Estimates, from a fitted model

For each compound: ML-estimated elastic constant C33 [GPa]; ML-estimated enthalpy of formation [eV/atom]; ML-estimated Vickers hardness [GPa]; ML-estimated highest optical phonon frequency [cm⁻¹]
Fe0.4Ni0.6F2 | 180 -2.39 3.3 530
Mg0.99Mn0.01O2H2 | 49 -1.92 3.8 4000
Cd0.99Mn0.01O2H2 | 48 -1.16 2.1 3500
MgSi2 | 100 -0.03 5.0 410
Si3HgO7 | 150 -2.59 7.4 1200
Cd0.4Si0.6 | 110 0.09 3.3 370
Y0.77Al0.23N | 300 -1.77 14 650
rhombohedral ZnMoF6 (R-3) | 74 -2.65 4.0 630
LiRhF4 | 100 -2.27 3.7 600
Au5Si3 | 180 -0.04 3.6 320
hexagonal cobalt digermanide (CoGe2) (P6_222) | 280 -0.14 7.0 280
Tl4Ni3S5 | 60 -0.40 1.1 350
Hf0.0284Mg0.029Nb0.0006Al0.942N | 350 -1.63 17 810
RbNaSO4 | 71 -2.09 1.6 1200
Eu2Au5F21 | 43 -1.94 2.2 630
RuGeO4 | 480 -1.51 16 810
rhombohedral Mn3MgRhO6 (R-3c) | 270 -2.01 9 630
rhombohedral KGd0.96Sm0.04O2 (R-3m) | 130 -3.00 3.5 480
La4Al3Cr3B6O24 | 250 -3.12 10 1300
tetragonal NiBrF (P4/nmm) | 38 -1.42 2.0 430
hexagonal TmTi6Ge5Si (P6/mmm) | 250 -0.76 8 400
Hf0.029Mg0.029Al0.1884Ga0.7536N | 340 -0.93 15 760
FeI3 | 27 -0.30 0.9 210
NaEuO2 | 140 -2.81 5.1 460